Estimated by a model fitted to DFT

1. hexagonal Ru2B3(10-10)/cubic PbSe(110): estimated r2SCAN+rVV10 (remark: this method failed a lab check: work of separation) work of separation per unit area 1.5 J/m2
2. hexagonal AlB2(10-11)/hexagonal Ni3N(10-11): estimated r2SCAN+rVV10 work of separation per unit area 4.4 J/m2
3. pyrochlore Lu2Sn2O7(110)/monoclinic HfSe3(10-1): estimated r2SCAN+rVV10 work of separation per unit area 1.2 J/m2
4. hexagonal Ru(10-10)/P-AuBr(001): estimated r2SCAN+rVV10 (remark: this method failed a lab check: work of separation) work of separation per unit area 1 J/m2
5. orthorhombic MgSiN2(100)/Ruddlesden-Popper Ba2ZrS4(001): estimated r2SCAN+rVV10 work of separation per unit area 1.3 J/m2
6. cubic RuAl(110)/rhombohedral NiS(02-21): estimated r2SCAN+rVV10 work of separation per unit area 2.8 J/m2
7. Pm-3m RuAl(110) on P63/mcm Y5Ge3(0001): estimated r2SCAN+rVV10 work of separation per unit area 2.9 J/m2
8. tetragonal Pb2ZrTiO6(110) [perovskite (100)]/rhombohedral Al2O3(0001): estimated r2SCAN+rVV10 work of separation per unit area 2 J/m2